Values estimated by a neural network for materials that may not exist (not calculations).

Pt(111)/HfSe₂ monolayer contact
functional: ML-r²SCAN+rVV10
work of adhesion W_adh for rigid separation: 1.07 J/m^2

monolayer BiOI on Sb(0001)
functional: ML-r²SCAN+rVV10
work of adhesion W_adh for rigid separation: 0.23 J/m^2

monolayer WS2 on Ta(100)
functional: ML-r²SCAN+rVV10
work of adhesion W_adh for rigid separation: 2.06 J/m^2

Cu(110)/WS₂ monolayer contact
functional: ML-r²SCAN+rVV10
work of adhesion W_adh for rigid separation: 0.97 J/m^2

Al(111)/SnS₂ monolayer contact
functional: ML-r²SCAN+rVV10
work of adhesion W_adh for rigid separation: 6.66 J/m^2

Nb(110)/WSi₂N₄ monolayer contact
functional: ML-r²SCAN+rVV10
work of adhesion W_adh for rigid separation: 0.46 J/m^2

Au(111)/antimonene monolayer contact
functional: ML-r²SCAN+rVV10
work of adhesion W_adh for rigid separation: 0.95 J/m^2

monolayer MoTe2 on PdTe2
functional: ML-r²SCAN+rVV10
work of adhesion W_adh for rigid separation: 0.31 J/m^2

VN(100)/HfS₂ monolayer contact
functional: ML-r²SCAN+rVV10
work of adhesion W_adh for rigid separation: 0.75 J/m^2

monolayer α-In2Se3 (tetrahedral In down) on Cd(10-10)
functional: ML-r²SCAN+rVV10
work of adhesion W_adh for rigid separation: 0.32 J/m^2

Al(100)/ZrSe₃ monolayer contact
functional: ML-r²SCAN+rVV10
work of adhesion W_adh for rigid separation: 1.03 J/m^2

monolayer MoSSe (Se side down) on V(110)
functional: ML-r²SCAN+rVV10
work of adhesion W_adh for rigid separation: 1.84 J/m^2

Cu(110)/TiS₃ monolayer contact
functional: ML-r²SCAN+rVV10
work of adhesion W_adh for rigid separation: 1.51 J/m^2

Ir(111)/MoSe₂ monolayer contact
functional: ML-r²SCAN+rVV10
work of adhesion W_adh for rigid separation: 1.24 J/m^2

Hf(0001)/arsenene monolayer contact
functional: ML-r²SCAN+rVV10
work of adhesion W_adh for rigid separation: 3.54 J/m^2

monolayer PdSe2 on Ag(110)
functional: ML-r²SCAN+rVV10
work of adhesion W_adh for rigid separation: 1.00 J/m^2

ZrSiSe/PtS₂ monolayer contact
functional: ML-r²SCAN+rVV10
work of adhesion W_adh for rigid separation: 0.28 J/m^2

TiN(100)/WSe₂ monolayer contact
functional: ML-r²SCAN+rVV10
work of adhesion W_adh for rigid separation: 0.64 J/m^2

PdBi₂/antimonene monolayer contact
functional: ML-r²SCAN+rVV10
work of adhesion W_adh for rigid separation: 0.35 J/m^2

Cd(0001)/Bi₂Te₃ monolayer contact
functional: ML-r²SCAN+rVV10
work of adhesion W_adh for rigid separation: 0.47 J/m^2

Cu(100)/antimonene monolayer contact
functional: ML-r²SCAN+rVV10
work of adhesion W_adh for rigid separation: 1.25 J/m^2

monolayer WSi2N4 on graphite
functional: ML-r²SCAN+rVV10
work of adhesion W_adh for rigid separation: 0.35 J/m^2

Nb₂CS₂/phosphorene monolayer contact
functional: ML-r²SCAN+rVV10
work of adhesion W_adh for rigid separation: 0.33 J/m^2

Sb(011̄2)/PbI₂ monolayer contact
functional: ML-r²SCAN+rVV10
work of adhesion W_adh for rigid separation: 0.23 J/m^2

monolayer GaS on Fe(110)
functional: ML-r²SCAN+rVV10
work of adhesion W_adh for rigid separation: 1.14 J/m^2

NbN(100)/ZrS₃ monolayer contact
functional: ML-r²SCAN+rVV10
work of adhesion W_adh for rigid separation: 2.65 J/m^2

Nb(110)/Bi₂Te₃ monolayer contact
functional: ML-r²SCAN+rVV10
work of adhesion W_adh for rigid separation: 3.55 J/m^2

ZrSiTe/ZrNCl monolayer contact
functional: ML-r²SCAN+rVV10
work of adhesion W_adh for rigid separation: 0.22 J/m^2

monolayer GeS on Ti2CCl2
functional: ML-r²SCAN+rVV10
work of adhesion W_adh for rigid separation: 0.25 J/m^2

CoSi₂(111)/GaS monolayer contact
functional: ML-r²SCAN+rVV10
work of adhesion W_adh for rigid separation: 0.30 J/m^2

Os(101̄0)/ZrNCl monolayer contact
functional: ML-r²SCAN+rVV10
work of adhesion W_adh for rigid separation: 0.46 J/m^2

W(110)/TiS₃ monolayer contact
functional: ML-r²SCAN+rVV10
work of adhesion W_adh for rigid separation: 5.43 J/m^2